* barium magnesium niobate (10-12)/aluminum phosphide (100) junction, lattice match 2: ML-r²SCAN+rVV10 shortest interatomic distance across the interface 1.76 Å
* Ti2AlC(0001)/titanium monosilicide (110) junction: ML-r²SCAN+rVV10 shortest interatomic distance across the interface 2.48 Å
* niobium pentoxide (100)/potassium fluoride (100) junction, lattice match 2: ML-r²SCAN+rVV10 shortest interatomic distance across the interface 2.04 Å
* zirconium nitride (100)/PtTe(0001) junction: ML-r²SCAN+rVV10 shortest interatomic distance across the interface 3.00 Å
* P4mm BaTiO3(100) on F-43m GaP(110): ML-r²SCAN+rVV10 shortest interatomic distance across the interface 1.91 Å
* PtCoO2(01-12)/potassium tetrachloroplatinate (001) junction: ML-r²SCAN+rVV10 shortest interatomic distance across the interface 2.79 Å
* tetrairon nitride (111)/calcium oxide (100) junction: ML-r²SCAN+rVV10 shortest interatomic distance across the interface 2.03 Å
* Bi2MoO6(100)/SrGa4O7(100) junction: ML-r²SCAN+rVV10 shortest interatomic distance across the interface 1.90 Å
* iron(111)/zirconium disilicide (021) junction: ML-r²SCAN+rVV10 shortest interatomic distance across the interface 2.21 Å
* hafnium monosilicide (110)/calcium pyrotantalate (100) junction: ML-r²SCAN+rVV10 shortest interatomic distance across the interface 1.88 Å
* boron phosphate (100)/copper gallium diselenide (110) junction: ML-r²SCAN+rVV10 shortest interatomic distance across the interface 2.06 Å
* beryllium oxide (10-10)/tungsten diselenide (0001) junction: ML-r²SCAN+rVV10 shortest interatomic distance across the interface 3.10 Å
* hafnium diboride (0001)/orthorhombic bismuth vanadate (010) junction: ML-r²SCAN+rVV10 shortest interatomic distance across the interface 2.07 Å
* Fd-3m C(100) on P4/nmm SnO(001): ML-r²SCAN+rVV10 shortest interatomic distance across the interface 2.17 Å
* strontium pyrotantalate (010)/bismuth silicon oxide (110) junction: ML-r²SCAN+rVV10 shortest interatomic distance across the interface 2.39 Å
* gold(110)/TlErS2(0001) junction: ML-r²SCAN+rVV10 shortest interatomic distance across the interface 2.80 Å
* strontium selenide (100)/indium phosphide (100) junction, lattice match 2: ML-r²SCAN+rVV10 shortest interatomic distance across the interface 2.82 Å
* Mo3Al2C(100)/magnesium sulfide (100) junction: ML-r²SCAN+rVV10 shortest interatomic distance across the interface 2.24 Å
* thorium(100)/sodium chloride (100) junction: ML-r²SCAN+rVV10 shortest interatomic distance across the interface 3.30 Å
* lithium phosphide (0001)/rubidium bromide (100) junction: ML-r²SCAN+rVV10 shortest interatomic distance across the interface 2.59 Å
* antimony(0001)/sodium bromide (100) junction: ML-r²SCAN+rVV10 shortest interatomic distance across the interface 3.58 Å
* I4/mmm Sr3Ti2O7(001) on Fm-3m ZrO2(111): ML-r²SCAN+rVV10 shortest interatomic distance across the interface 2.20 Å
* R-3m Sb(0001) on Cmce Ba5Sb4(001): ML-r²SCAN+rVV10 shortest interatomic distance across the interface 3.19 Å
* CaO2H2(0001)/Sb2Te2Se(0001) junction, lattice match 2: ML-r²SCAN+rVV10 shortest interatomic distance across the interface 2.83 Å